Y3GaCo2W2 in P312, #149 | ML-r2SCAN | plasma energy ħω_p: 2.1 eV
AgMg(110) on Ti-ended TiB2(0001) (aluminium diboride structure) | ML-r2SCAN+rVV10 (remark: this method failed a lab check) | W_sep: 3.1 J m⁻²
SrLa3Y7Ni9Te7O50 in P-3m1 | ML-HSE06 | estimated energy gap: 2.4 eV
Cu2U3Se7(10-10) slab in P63, #173, from the bulk band edges | ML-r2SCAN+rVV10 | ionization potential (IP): 5.1 eV
YB2 contact to Ge(001) | ML-r2SCAN | interfacial energy: 0.6 J m⁻²
Li3Ag21Ge7H9 in Pm-3m, #221 | ML-r2SCAN+rVV10 | bulk elastic modulus: 89 GPa
YGa3N4 in P63mc, Ga vacancy, in the growth that favours it most | ML-r2SCAN with HSE06 band edges (remark: further charges may be stable) | ΔHf (EF = E_VBM + Eg/2): 5.5 eV
trigonal Ta2C(01-11) grown on tetragonal Si3Ge(110) [diamond structure (100)] | ML-r2SCAN+rVV10 (remark: this method failed a lab check) | W_sep: 2.8 J m⁻²